Cu3O12Rh4Sr (Im-3, cubic) by ML-HSE => predicted band gap 0.0 eV
Ag2O5Sr3 (Immm, orthorhombic) by ML-HSE => predicted band gap 0.0 eV
RaAl2Si2O8 (P-3) by ML-HSE => predicted band gap 6.5 eV
O6PbSn2 (P4_2/mnm, tetragonal) by ML-G0W0 with spin-orbit coupling => predicted band gap 2.0 eV
BiCaO3 (Cmmm, orthorhombic) by ML-HSE => predicted band gap 0.0 eV
Nb5Pb12S22 (Cm, monoclinic) by ML-HSE => predicted band gap 0.2 eV
CaAg2Te2 (P-3m1) by ML-DD-r2SCANH with spin-orbit coupling => predicted band gap 1.8 eV
La12Mn3Al4Se28 (P1) by ML-HSE => predicted band gap 0.6 eV